Surrogate-model predictions

* Mo<sub>2</sub>N(100)/ZrTe<sub>3</sub>(001) junction: ML-predicted r²SCAN+rVV10 work per unit area to separate the interface into two free surfaces 1.41 J/m²
* TiC(100)/SiC(110) [F-43m] junction: ML-predicted r²SCAN+rVV10 (remark: this method failed a lab check: work of separation) work per unit area to separate the interface into two free surfaces 2.83 J/m²
* interface between K(110) and lithiophosphate-structured Li<sub>3</sub>PO<sub>4</sub>(010): ML-predicted r²SCAN+rVV10 (remark: this method failed a lab check: a work of adhesion's change between two substrates) reversible work per unit area to separate the interface into two free surfaces 0.37 J/m²
* ScRh<sub>3</sub>(110)/LaMg<sub>3</sub>(110) junction: ML-predicted r²SCAN+rVV10 work per unit area to separate the interface into two free surfaces 3.74 J/m²
* Ni<sub>3</sub>N(10-11)/YZn(111) junction: ML-predicted r²SCAN+rVV10 work per unit area to separate the interface into two free surfaces 4.17 J/m²
* Ni<sub>3</sub>S<sub>2</sub>(10-11)/Ag<sub>2</sub>SeO<sub>4</sub>(111) junction: ML-predicted r²SCAN+rVV10 (remark: this method failed a lab check: work of separation) work per unit area to separate the interface into two free surfaces 0.88 J/m²
* Fm-3m ThSe(100) on P6/mmm ThNi2(0001): ML-predicted r²SCAN+rVV10 work per unit area to separate the interface into two free surfaces 2.58 J/m²
* YP(100)/SrSnO<sub>3</sub>(001) junction: ML-predicted r²SCAN+rVV10 (remark: this method failed a lab check: work of separation) work per unit area to separate the interface into two free surfaces 1.33 J/m²
* CdAs<sub>2</sub>(100)/FeP<sub>2</sub>(010) junction: ML-predicted r²SCAN+rVV10 work per unit area to separate the interface into two free surfaces 1.03 J/m²
* Im-3m Na(110) on Fm-3m YN(100): ML-predicted r²SCAN+rVV10 (remark: this method failed a lab check: work of separation) work per unit area to separate the interface into two free surfaces 0.56 J/m²
* I4/mcm Mo5Si3(110) on Pnma HfSi(001): ML-predicted r²SCAN+rVV10 work per unit area to separate the interface into two free surfaces 3.56 J/m²
* Pb(110)/CaNb<sub>2</sub>O<sub>4</sub>(010) junction: ML-predicted r²SCAN+rVV10 (remark: this method failed a lab check: work of separation) work per unit area to separate the interface into two free surfaces 1.01 J/m²
* P6/mmm ZrB2(10-11) on Fm-3m BaS(100): ML-predicted r²SCAN+rVV10 (remark: this method failed a lab check: work of separation) work per unit area to separate the interface into two free surfaces 1.42 J/m²
* ZrB<sub>2</sub>(11-20)/AgYTe<sub>2</sub>(101) junction: ML-predicted r²SCAN+rVV10 (remark: this method failed a lab check: work of separation) work per unit area to separate the interface into two free surfaces 1.7 J/m²
* Fm-3m Cu(111) on Pbcn Mo2C(111): ML-predicted r²SCAN+rVV10 work per unit area to separate the interface into two free surfaces 3.45 J/m²
* P6/mmm TaB2(10-11) on P63/mmc Zn(0001): ML-predicted r²SCAN+rVV10 work per unit area to separate the interface into two free surfaces 1.77 J/m²
* Pnma Ir3Si4(100) on I4/mmm RbAgO(110): ML-predicted r²SCAN+rVV10 (remark: this method failed a lab check: work of separation) work per unit area to separate the interface into two free surfaces 0.64 J/m²
* VN(100)/Li<sub>3</sub>NbO<sub>4</sub>(100) junction: ML-predicted r²SCAN+rVV10 (remark: this method failed a lab check: work of separation) work per unit area to separate the interface into two free surfaces 2.23 J/m²
* In<sub>4</sub>Sn<sub>3</sub>O<sub>12</sub>(001)/AgBr(100) junction: ML-predicted r²SCAN+rVV10 work per unit area to separate the interface into two free surfaces 0.73 J/m²
* CoSn<sub>2</sub>(100)/Ni<sub>2</sub>In<sub>3</sub>(10-10) junction: ML-predicted r²SCAN+rVV10 work per unit area to separate the interface into two free surfaces 2.1 J/m²
* Fm-3m AgBr(100) on R3m BaTiO3(11-20): ML-predicted r²SCAN+rVV10 work per unit area to separate the interface into two free surfaces 0.66 J/m²
* SrZnO<sub>2</sub>(001)/TiO<sub>2</sub>(110) [P4<sub>2</sub>/mnm] junction: ML-predicted r²SCAN+rVV10 work per unit area to separate the interface into two free surfaces 1.19 J/m²
* Cmc21 WP2(021) on P63mc Ru7B3(10-10): ML-predicted r²SCAN+rVV10 work per unit area to separate the interface into two free surfaces 4.25 J/m²
* Fd-3m C(111) on F-43m CuI(111)B: ML-predicted r²SCAN+rVV10 work per unit area to separate the interface into two free surfaces 0.89 J/m²